Task: estimate the ML-r2SCAN+rVV10 result for Y10Hf3Fe3Sb4Pt4 (space group C2).
Answer: DOS at E_F with SOC 0.552 per eV per atom